According to ML-r²SCAN, LiCoAg4 [P-4m2] has a resistivity–mean free path product along the worst axis of 18.6 ×10⁻¹⁶ Ω m².